Estimated by a model fitted to DFT

polar orthorhombic HfO2, Si atom occupying a Hf site beside a P_Hf substitution by ML-estimated HSE06 -> binding energy (positive if they attract) (P_Hf(+1) + Si_Hf(+1) + h⁺ → P_Hf–Si_Hf(+3)) 0.9 eV
Al2O3, W_int with charge +3, θ-phase by estimated r2SCAN -> long-range migration barrier 1.5 eV
bulk 2H-WS2, F_i defect adjacent to one H atom in an interstitial position by ML-predicted HSE06 -> E_B (neutral) 2.1 eV
Si [Fd-3m], Si-site Sr with an adjacent Si vacancy [-2], diamond-cubic by surrogate HSE06 -> migration barrier 2.43 eV
ZrSiO4 [I41/amd], Mo_Si-Na_i pair by estimated HSE06 -> binding energy (positive if they attract) (between neutral defects) 1.47 eV
3C-SiC [F-43m], Sn on Si's site next to interstitial vanadium (V, which isn't a vacancy) by estimated hybrid DFT (HSE06) -> binding energy of the complex for Fermi energy at mid-gap (isolated defects minus complex) 0.14 eV
zinc-blende SiGe [F-43m], Ni atom at an interstitial site beside Ga in place of one Si atom, an ordered alloy by surrogate HSE06 (remark: shallow levels aren't counted) -> +1/0 level relative to the VBM 0.06 eV
ZnTe [F-43m], Zn-site Mn with an adjacent Zn vacancy in charge state 0, zinc-blende by ML-HSE06 -> migration barrier 1.51 eV
alpha-quartz SiO2, nearest-neighbour configuration of Ga substituting for Si and the Re-on-Si substitution by surrogate HSE06 -> binding energy (positive if they attract) (Fermi level at the conduction band's bottom) -0.69 eV
2H-WSe2 [P63/mmc], first-neighbour pair formed by Mo at a site normally held by W and substitutional Ga on the Se site by estimated HSE06 (remark: shallow levels aren't counted) -> ε(+1/0) − E_V 0.12 eV
bixbyite In2O3 [Ia-3], complex of substitutional carbon on the oxygen sublattice and lutetium at an indium site by ML-estimated HSE06 -> pair binding energy at total charge +6 -0.06 eV
rhombohedral YOF, interstitially diffusing Au in the +1 charge state by estimated r2SCAN -> hopping barrier for long-range diffusion 1.32 eV
InGaZnO4 [P2/m], Fe on In's site next to interstitial F, an ordered alloy by ML-estimated HSE06 (remark: shallow levels aren't counted) -> +1/0 level relative to the VBM 0.36 eV
BAs [F-43m], C interstitial with charge -1, zinc-blende by estimated r2SCAN -> migration barrier 1.18 eV
wurtzite GaN [P63mc], nearest-neighbour pair of Y substituting for Ga and a single F interstitial by estimated HSE06 -> complex binding energy, Y_Ga(0) + F_i(+1) → Y_Ga–F_i(+1) 0.55 eV
m-ZrO2, Be on the Zr sublattice paired with substitutional In on the Zr site at nearest-neighbour distance by estimated HSE06 (remark: shallow levels aren't counted) -> transition level above valence band (+1/0) 0.72 eV